ML-r²SCAN+rVV10 predicts that SiTe₂(01-11) deposited on HfSe₂(0001) (remark: this method failed a lab check) has a W_sep of 0.23 J/m2. ML-r²SCAN+rVV10 gives Mg₄Ta₂O₉(0001) deposited on ZnSe₂(110) (remark: this method failed a lab check) a W_sep of 0.56 J/m2. ML-r²SCAN+rVV10 predicts that R-3m YOF(0001) on Fd-3m MgSc2S4(110) (remark: this method failed a lab check) has a W_sep of 0.62 J/m2. ML-r²SCAN+rVV10 gives Pm-3m Pd3Sn(110) on Pbcn Mo2C(101) (remark: this method failed a lab check) a W_sep of 4.04 J/m2. ML-r²SCAN+rVV10 predicts that Ba₂ZrO₄(001) deposited on MoSi₂(101) (remark: this method failed a lab check) has a W_sep of 1.06 J/m2. ML-r²SCAN+rVV10 predicts that cubic GaN(100) deposited on NdTeF(001) (P4/nmm) (remark: this method failed a lab check) has a W_sep of 1.89 J/m2. ML-r²SCAN+rVV10 gives YSb(100) deposited on rhombohedral LaAlO₃(11-20) (remark: this method failed a lab check) a W_sep of 0.96 J/m2. ML-r²SCAN+rVV10 gives tetragonal HfO₂(001) deposited on SnO₂(110) (remark: this method failed a lab check) a W_sep of 1.60 J/m2. ML-r²SCAN+rVV10 gives Im-3m Nb(110) on Cmc21 K2S3(010) (remark: this method failed a lab check) a W_sep of 3.35 J/m2. ML-r²SCAN+rVV10 predicts that HfW₂(100) deposited on ScGe₂(010) (remark: this method failed a lab check) has a W_sep of 4.93 J/m2. ML-r²SCAN+rVV10 predicts that In₂Ge₂O₇(111) deposited on Si(100), coincidence cell 4 (remark: this method failed a lab check) has a W_sep of 2.18 J/m2. ML-r²SCAN+rVV10 predicts that Ba₃Nb₂O₈(0001) deposited on Zr₃GeO₈(103) (remark: this method failed a lab check) has a W_sep of 1.42 J/m2. ML-r²SCAN+rVV10 predicts that TiC(100) deposited on AlSb(111)B (remark: this method failed a lab check) has a W_sep of 1.30 J/m2. ML-r²SCAN+rVV10 predicts that BeO(10-10) deposited on SnO₂(100), coincidence cell 2 (remark: this method failed a lab check) has a W_sep of 1.02 J/m2. ML-r²SCAN+rVV10 gives Fm-3m LiCl(100) on P-6m2 WN(10-12) (remark: this method failed a lab check) a W_sep of 0.97 J/m2. ML-r²SCAN+rVV10 gives CsBr(110) deposited on AlInP₂(112) [zincblende (110)] (remark: this method failed a lab check) a W_sep of 0.35 J/m2. ML-r²SCAN+rVV10 gives Pm-3m MgAg(100) on Fm-3m Mg2Si(111) (remark: this method failed a lab check) a W_sep of 1.26 J/m2. ML-r²SCAN+rVV10 gives PtSn(10-11) deposited on Li₃TaO₄(001) (remark: this method failed a lab check) a W_sep of 0.93 J/m2. ML-r²SCAN+rVV10 gives R-3m PtCoO2(11-20) on I4/m Nb21S8(110) (remark: this method failed a lab check) a W_sep of 4.29 J/m2. ML-r²SCAN+rVV10 predicts that Ti₃Al(10-10) deposited on LuMg(100) (remark: this method failed a lab check) has a W_sep of 2.88 J/m2. ML-r²SCAN+rVV10 predicts that AgCl(100) deposited on SnO₂(100) (remark: this method failed a lab check) has a W_sep of 0.52 J/m2. ML-r²SCAN+rVV10 gives rhombohedral GeTe(11-20) deposited on CuGaSe₂(110) (remark: this method failed a lab check) a W_sep of 0.48 J/m2. ML-r²SCAN+rVV10 gives As₂O₅(110) deposited on SrCaSi(100) (remark: this method failed a lab check) a W_sep of 3.26 J/m2. ML-r²SCAN+rVV10 predicts that Ra(110) deposited on ferroelectric orthorhombic HfO₂(100) (remark: this method failed a lab check) has a W_sep of 1.03 J/m2. ML-r²SCAN+rVV10 gives TaAs(103) deposited on TbZn(100) (remark: this method failed a lab check) a W_sep of 2.87 J/m2. ML-r²SCAN+rVV10 gives Zr(10-11) deposited on YPtSb(110), coincidence cell 3 (remark: this method failed a lab check) a W_sep of 2.72 J/m2. ML-r²SCAN+rVV10 predicts that P4/nmm BaHBr(001) on P3121 GeO2(10-11) (remark: this method failed a lab check) has a W_sep of 0.64 J/m2. ML-r²SCAN+rVV10 predicts that PbBr₂(001) deposited on CaCd₂As₂(0001) (remark: this method failed a lab check) has a W_sep of 0.47 J/m2. ML-r²SCAN+rVV10 gives W₅Si₃(110) deposited on Ti(0001) (remark: this method failed a lab check) a W_sep of 5.01 J/m2. ML-r²SCAN+rVV10 gives Au(111) deposited on hexagonal NbN(10-10) (remark: this method failed a lab check) a W_sep of 1.27 J/m2. ML-r²SCAN+rVV10 gives Pm-3m NdZn(100) on Fm-3m Cu(110), fit 3 (remark: this method failed a lab check) a W_sep of 2.95 J/m2. ML-r²SCAN+rVV10 predicts that Ti(0001) deposited on CaH₂(100) (remark: this method failed a lab check) has a W_sep of 2.17 J/m2.